Calculated results with some random noise added

When a vacancy of C next to a vacancy of Si in 4H-SiC is calculated with approximate HSE06, the +1/0 ionization level above the VBM is 0.72 eV.
When the H interstitial next to N occupying one O site in α-Al2O3 is calculated with approximate HSE06, the transition level above valence band (+1/0) is 0.5 eV.
We ran approximate HSE06 on the 1NN complex of the Si_Al substitutional defect with the Al vacancy in wurtzite AlN in P63mc and found that its +1/0 ionization level above the VBM is 1.82 eV.
We ran approximate HSE06 on interstitial F in α-quartz SiO2 (remark: F_i can rearrange into a lower defect) and found that its transition level above valence band (0/-1) is 2.19 eV.
We ran approximate HSE06 on a vacancy on the As site in zinc-blende GaAs (remark: v_As can rearrange into a lower defect) and found that its +3/+1 thermodynamic level (from VBM) is 0.14 eV.
When the C_O-Y_Hf pair in ferroelectric orthorhombic HfO2 is calculated with approximate HSE06, the transition level for -1/-2 relative to the VBM is 3.5 eV.
We ran approximate HSE06 on an interstitial H atom paired with an extra C atom between lattice sites at nearest-neighbour distance in c-Si and found that its 0/-1 level, VBM-referenced is 1.08 eV.
We ran approximate HSE06 on substitutional Ge on the Ga site with the C_O substitutional defect as its nearest neighbour in β-Ga2O3 (remark: the host may rearrange around C_O–Ge_Ga(+7); C_O–Ge_Ga(+7) may not be converged; C_O–Ge_Ga(+5) may not be converged; the host may rearrange around C_O–Ge_Ga(+5)) and found that its energy of the +7/+5 transition above the valence band top is 0.53 eV.
We ran approximate HSE06 on Al on Hf's site next to a vacancy of O in HfZrO4 in Pc (an ordered alloy) and found that its transition level above valence band (-1/-3) is 5.73 eV.
We ran approximate HSE06 on Ge on La's site next to Ge on La's site in hexagonal La2O3 (remark: the host may rearrange around Ge_La–Ge_La(+3)) and found that its ε(+3/+2) above the valence band maximum is 0.83 eV.
We ran approximate HSE06 on substitutional Ca on the Ga site adjacent to the F_i defect in hexagonal GaN (remark: Ca_Ga–F_i(+1) can rearrange into a lower defect; Ca_Ga–F_i(0) can rearrange into a lower defect; Ca_Ga–F_i can rearrange into a lower defect) and found that its thermodynamic +1/0 level above the valence band is 0.21 eV.
When La on the Hf sublattice in the first coordination shell of substitutional Ti on the Hf site in hafnon (HfSiO4) is calculated with approximate HSE06, the ε(+1/0) above the valence band maximum is 0.17 eV.
When the Si_Zr-V_Zr pair in monoclinic ZrO2 is calculated with approximate HSE06 (remark: the host may rearrange around Si_Zr–v_Zr(0); Si_Zr–v_Zr(-4) may not be converged), the ε(0/-4) above the valence band maximum is 1.7 eV.
When Mg replacing a Si atom next to O at a N site in beta-Si3N4 in P63/m is calculated with approximate HSE06 (remark: the host may rearrange around Mg_Si–O_N(-3)), the transition level above valence band (-1/-3) is 5.35 eV.
When Ge on C's site next to Sn on C's site in cubic diamond (C) is calculated with approximate HSE06 (remark: Ge_C–Sn_C(+2) may not be converged; Ge_C–Sn_C(+1) may not be converged), the position of the +2/+1 level above the VBM is 0.58 eV.
When a vacant Zn site paired with Al occupying one Zn site at nearest-neighbour distance in InGaZnO4 in P2/m (an ordered alloy) is calculated with approximate HSE06 (remark: the host may rearrange around Al_Zn–v_Zn(+2); a lower state of Al_Zn–v_Zn(+2) may be missing), the position of the +2/-1 level above the VBM is 0.78 eV.
We ran approximate HSE06 on hafnium replacing an aluminum atom beside calcium on the lanthanum site in rhombohedral LaAlO3 and found that its location of ε(+1/0) above the valence band edge is 0.47 eV.
We ran approximate HSE06 on the N-on-O substitution with the V_Y defect as its nearest neighbour in cubic Y2O3 and found that its transition level above valence band (0/-3) is 3.12 eV.
When the Ti_In-V_In pair in bixbyite In2O3 is calculated with approximate HSE06 (remark: the host may rearrange around Ti_In–v_In(+1)), the transition level above valence band (+1/-2) is 1.48 eV.